* Cs2MnI2Cl2 (Cmmm, No. 65): ML-r²SCAN+U+rVV10 shifted to the HSE06 gap direct absorption edge (α = 1 μm⁻¹) 4.75 eV
* SrAg4Ge2 (Cmmm): ML-r2SCAN meta-GGA elastic constant C66 33.1 GPa